ML estimates for real and hypothetical materials.

compound  space group  case  theory  remark  result
IrPBr2  P3m1  -  ML-r²SCAN+rVV10  -  hole mass 1.58 m_e
cubic CdSe(110) grown on tetragonal ZnF2(101)  -  -  ML-r²SCAN+rVV10  this method failed a lab check  work of separation 0.51 J/m²
In0.3125Ga0.6875As0.75Sb0.25/In0.25Ga0.75As0.625Sb0.375 heterojunction, (001) orientation, at the in-plane lattice constant of AlAs0.125Sb0.875  -  -  ML-HSE06 + SOC  this method failed a lab check  hole barrier from the first layer into the second -0.04 eV
Y3Pd20Si6 (yttrium palladium silicide)  Fm-3m, #225  (110) facet  ML-r2SCAN  -  work function 4.33 eV